ML-r²SCAN+rVV10 predicts that rhombohedral CaCN2(01-12)/rhombohedral La2GeI2(0001) (remark: this method failed a lab check) has an ideal work of separation of 0.2 J/m².

ML-r²SCAN+rVV10 gives rhombohedral NaInSe2(11-20)/orthorhombic Te2SO7(110) (remark: this method failed a lab check) an ideal work of separation of 0.6 J/m².

ML-r²SCAN+rVV10 gives MAX-phase Ti2GaN(0001)/cubic MgPd(111) (remark: this method failed a lab check) an ideal work of separation of 3.8 J/m².

ML-r²SCAN+rVV10 predicts that Fe2P-type Pd2Si(10-10)/tetragonal V3B2(201) (remark: this method failed a lab check) has an ideal work of separation of 4.0 J/m².

ML-r²SCAN+rVV10 predicts that hexagonal V2AlC(0001)/cubic SrO(100) (remark: this method failed a lab check) has an ideal work of separation of 1.1 J/m².

ML-r²SCAN+rVV10 predicts that R32 Ni3S2(10-11) on P4/mmm PdHg(111) (remark: this method failed a lab check) has an ideal work of separation of 1.5 J/m².

ML-r²SCAN+rVV10 predicts that cubic SrTiO3(100)/rhombohedral Ga7Te10(01-12) (remark: this method failed a lab check) has an ideal work of separation of 0.7 J/m².

ML-r²SCAN+rVV10 predicts that cubic CaF2(110)/trigonal BaSb2O6(10-12) (remark: this method failed a lab check) has an ideal work of separation of 0.9 J/m².

ML-r²SCAN+rVV10 gives rhombohedral Bi2Se3(0001)/trigonal Ge2Sb2Te5(0001) (remark: this method failed a lab check) an ideal work of separation of 0.3 J/m².

ML-r²SCAN+rVV10 predicts that hexagonal BeO(10-10)/orthorhombic Pd2B(010) (remark: this method failed a lab check) has an ideal work of separation of 0.9 J/m².

ML-r²SCAN+rVV10 predicts that P63/mmc MnSb(10-11) on P21/m MoTe2(001) (remark: this method failed a lab check) has an ideal work of separation of 0.9 J/m².

ML-r²SCAN+rVV10 gives orthorhombic ScAlO3(100)/hexagonal Mg(0001) (remark: this method failed a lab check) an ideal work of separation of 1.2 J/m².

ML-r²SCAN+rVV10 gives P63/mcm Ti5Si3(0001) on Fm-3m TaN(100), fit 2 (remark: this method failed a lab check) an ideal work of separation of 3.1 J/m².

ML-r²SCAN+rVV10 gives tetragonal YSi2(001)/cubic Mg3NF3(100) (remark: this method failed a lab check) an ideal work of separation of 0.9 J/m².

ML-r²SCAN+rVV10 predicts that hexagonal BaAg5(0001)/hexagonal LaBr3(10-11) (remark: this method failed a lab check) has an ideal work of separation of 0.5 J/m².

ML-r²SCAN+rVV10 gives zircon-type HfSiO4(101)/cubic NbRuSb(110) (remark: this method failed a lab check) an ideal work of separation of 1.5 J/m².

ML-r²SCAN+rVV10 predicts that cubic GaP(110)/cubic La(100) (remark: this method failed a lab check) has an ideal work of separation of 2.2 J/m².

ML-r²SCAN+rVV10 gives cubic LiI(100)/orthorhombic Pb2OClF(010) (remark: this method failed a lab check) an ideal work of separation of 0.3 J/m².

ML-r²SCAN+rVV10 gives cubic InP(100)/cubic Sc3InN(100) (remark: this method failed a lab check) an ideal work of separation of 2.6 J/m².

ML-r²SCAN+rVV10 predicts that orthorhombic YCuS2(100)/tetragonal AgAlSe2(101) (remark: this method failed a lab check) has an ideal work of separation of 0.7 J/m².

ML-r²SCAN+rVV10 predicts that trigonal TiSe2(0001)/tetragonal TaTe4(100) (remark: this method failed a lab check) has an ideal work of separation of 0.3 J/m².

ML-r²SCAN+rVV10 gives rhombohedral CaGa2As2(20-25)/cubic VH2(111) (remark: this method failed a lab check) an ideal work of separation of 1.0 J/m².

ML-r²SCAN+rVV10 gives tetragonal Sn(100)/cubic GaSb(110) (remark: this method failed a lab check) an ideal work of separation of 0.7 J/m².

ML-r²SCAN+rVV10 gives monoclinic CoGe(001)/monoclinic Cu2SiS3(010) (remark: this method failed a lab check) an ideal work of separation of 2.1 J/m².

ML-r²SCAN+rVV10 predicts that I-43d Cu15Si4(110) on Fm-3m ScAs(100) (remark: this method failed a lab check) has an ideal work of separation of 1.8 J/m².

ML-r²SCAN+rVV10 predicts that Cmcm ZrSi2(001) on P212121 BaGeO3(001) (remark: this method failed a lab check) has an ideal work of separation of 0.8 J/m².

ML-r²SCAN+rVV10 predicts that hexagonal NbN(10-11)/α-W(111), lattice match 3 (remark: this method failed a lab check) has an ideal work of separation of 5.3 J/m².

ML-r²SCAN+rVV10 gives cubic MgAg(110)/tetragonal MgF2(101), lattice match 2 (remark: this method failed a lab check) an ideal work of separation of 0.7 J/m².

ML-r²SCAN+rVV10 gives cubic CoSi2(111)/anosovite-type Ta3N5(110) (remark: this method failed a lab check) an ideal work of separation of 1.8 J/m².

ML-r²SCAN+rVV10 predicts that monoclinic NdSe2(100)/cubic Ge(111) (remark: this method failed a lab check) has an ideal work of separation of 1.1 J/m².

ML-r²SCAN+rVV10 predicts that cubic CdTe(110)/hexagonal WS2(0001) (remark: this method failed a lab check) has an ideal work of separation of 0.2 J/m².

ML-r²SCAN+rVV10 predicts that P63/mmc Be(0001) on I4/mmm Bi2O2Se(103), fit 3 (remark: this method failed a lab check) has an ideal work of separation of 1.3 J/m².